Learned estimates of DFT results for known or invented materials (not calculations).

When Ba₂FeAs₂ (space group Ibam) is calculated with ML-r²SCAN+rVV10 (remark: without LO-TO splitting), the highest Γ-point phonon frequency is 226 1/cm.